Estimates for ideal, clean interfaces

hexagonal WS2(0001) covered by hexagonal Sr(10-10)
functional: estimated r²SCAN+rVV10
remark: this method failed a lab check: work of separation
work of separation: 1.02 J/m²

cubic ScAl3(100) covered by cubic Cu3Au(100)
functional: estimated r²SCAN+rVV10
work of separation: 3.38 J/m²

orthorhombic Cu2GeTe3(101) covered by cubic La(111)
functional: estimated r²SCAN+rVV10
work of separation: 1.97 J/m²

trigonal AgScSe2(10-10) covered by hexagonal Ti5Si3(0001)
functional: estimated r²SCAN+rVV10
remark: this method failed a lab check: work of separation
work of separation: 2.33 J/m²

Pm-3n Mo3Si(111) on F-43m BAs(111)B
functional: estimated r²SCAN+rVV10
remark: this method failed a lab check: work of separation
work of separation: 3.81 J/m²

P21/c MoO2(010) on R-3m PdCoO2(01-15)
functional: estimated r²SCAN+rVV10
work of separation: 1.58 J/m²

A15 Nb3Te(110) covered by tetragonal FePd(001)
functional: estimated r²SCAN+rVV10
work of separation: 5.07 J/m²

Fd-3m Lu2Ti2O7(100) on Fd-3m Gd2Ti2O7(100)
functional: estimated r²SCAN+rVV10
work of separation: 1.66 J/m²

bcc Ta(110) covered by hexagonal MnAs(10-11)
functional: estimated r²SCAN+rVV10
work of separation: 3.56 J/m²

trigonal IrGe4(10-11) covered by hexagonal WN(10-10)
functional: estimated r²SCAN+rVV10
work of separation: 0.84 J/m²

hcp Lu(10-11) covered by fcc Ag(100)
functional: estimated r²SCAN+rVV10
work of separation: 2.71 J/m²

P21/m MoTe2(001) on Fd-3m LaMg2(111)
functional: estimated r²SCAN+rVV10
work of separation: 1.47 J/m²

Ti(0001) on Ti-terminated Ti2SnC(0001)
functional: estimated r²SCAN+rVV10
remark: this method has passed no lab check, and failed one on pairs that react
work of separation: 4.39 J/m²

orthorhombic In4Te3(010) covered by rock-salt InTe(100)
functional: estimated r²SCAN+rVV10
remark: this method failed a lab check: work of separation
work of separation: 0.32 J/m²

Pnma SrNbO3(010) on Fd-3m SrPd2(100)
functional: estimated r²SCAN+rVV10
work of separation: 2.05 J/m²

Be(0001) on Nb-terminated Nb2AlC(0001)
functional: estimated r²SCAN+rVV10
remark: this method has passed no lab check, and failed one on pairs that react
work of separation: 4.56 J/m²

P-3m1 ZrS2(0001) on P-3m1 CaMg2As2(0001)
functional: estimated r²SCAN+rVV10
work of separation: 0.52 J/m²

hexagonal MoN(10-10) covered by pyrite CoS2(100)
functional: estimated r²SCAN+rVV10
work of separation: 2.06 J/m²

hexagonal GaN(11-20) covered by hexagonal InN(10-10)
functional: estimated r²SCAN+rVV10
work of separation: 1.98 J/m²

orthorhombic Ba2ZnSb2(010) covered by fcc Au(110)
functional: estimated r²SCAN+rVV10
remark: this method failed a lab check: work of separation
work of separation: 1.52 J/m²

CuZn(110) on VN(001)
functional: estimated r²SCAN+rVV10
remark: this method has passed no lab check, and failed one on pairs that react
work of separation: 1.55 J/m²

cubic Bi2Sn2O7(110) covered by rock-salt NaI(110)
functional: estimated r²SCAN+rVV10
work of separation: 0.34 J/m²

P-3m1 La2O2Se(01-11) on R-3m NaLuS2(10-14)
functional: estimated r²SCAN+rVV10
work of separation: 1 J/m²

tetragonal Ba4As2O(001) covered by TiSi2-type RuAl2(101)
functional: estimated r²SCAN+rVV10
work of separation: 1.02 J/m²

trigonal Co2AlSi2(0001) covered by cubic MgPd(111)
functional: estimated r²SCAN+rVV10
work of separation: 2.98 J/m²

orthorhombic Pd2B(110) covered by rhombohedral Ni3C(10-14)
functional: estimated r²SCAN+rVV10
work of separation: 3.62 J/m²

cubic LaZn(100) covered by cubic YH2(111)
functional: estimated r²SCAN+rVV10
work of separation: 1.55 J/m²

antifluorite Li2O(111) covered by cubic AgBr(100)
functional: estimated r²SCAN+rVV10
work of separation: 0.4 J/m²

rhombohedral HgIn(10-14) covered by C15 ScNi2(111)
functional: estimated r²SCAN+rVV10
work of separation: 2.46 J/m²

chalcopyrite MgGeP2(001) covered by cubic CoO(100)
functional: estimated r²SCAN+rVV10
work of separation: 0.72 J/m²

R-3m Sb(0001) on C2/m Ni3Sn4(001)
functional: estimated r²SCAN+rVV10
work of separation: 1.01 J/m²

orthorhombic Pd2B(101) covered by L12 HfIr3(110)
functional: estimated r²SCAN+rVV10
work of separation: 4.64 J/m²